crystalline HfTiN2 deposited on amorphous ZrO2 by ML-r2SCAN (remark: a learned potential made the glass) => unrelaxed work of separation 2.6 J/m²